Learned estimates of DFT results for known or invented materials.

Crystal  Symmetry  System  Method  Remark  Result
ZrZn4  Imma  -  ML-r2SCAN meta-GGA  -  formation energy from the elements -0.24 eV atom⁻¹
HfO(NO3)2  I-4  Hf migration by the vacancy mechanism, charge: 2, path: the easiest  ML-HSE06 on a learned potential's paths  -  migration barrier 2.56 eV
Mg7MnGa4NiO15 (2-11)  P-1, No. 2  from the bulk band edges  ML-r2SCAN+U  -  ionisation energy 4.14 eV
ZrOsAs (101)  Pnma, No. 62  -  ML-RPBE  -  N adsorption energy (RPBE) -0.99 eV
K2SnCl5F  I4mm, No. 107  -  ML-r2SCAN+rVV10  -  predicted band-gap energy 3.28 eV
Pm-3m TlBr(110) deposited on Pm-3m KHgF3(110)  -  -  ML-r2SCAN+rVV10 with HSE06 band edges  -  valence band discontinuity ΔEv (positive if higher in TlBr) 0.76 eV
CoPt2  P4/mmm, No. 123  -  ML-r2SCAN meta-GGA  -  mean linear CTE at 300 K 10.6 ×10⁻⁶ K⁻¹
MoS2 monolayer/W(111)  -  -  ML-r2SCAN+rVV10  -  energy per unit area to separate the interface into unrelaxed slabs 2.20 J m-2
β-Al1.25Ga0.75O3–β-Al1.5Ga0.5O3 heterointerface (substrate: β-Al0.75Ga1.25O3(010))  -  -  an ML model of a dielectric-dependent hybrid + spin-orbit coupling  this method failed a lab check  conduction band discontinuity ΔEc (positive if higher in β-Al1.5Ga0.5O3) 0.19 eV
In0.3125Ga0.6875As0.125Sb0.875/InAs0.5625Sb0.4375 on AlAs0.25Sb0.75(001)  -  -  ML-HSE06 + spin-orbit coupling  this method failed a lab check  valence band discontinuity ΔEv (positive if higher in In0.3125Ga0.6875As0.125Sb0.875) 0.18 eV
amorphous Ti48Al43Zr9 oxide  -  -  ML-r2SCAN with HSE06's shift  a learned potential made the glass; this method failed a lab check  predicted E_Tauc 4.20 eV
amorphous Si50Y46Al4 oxide  -  -  an ML model of a learned potential  -  ρ 3.74 g/cc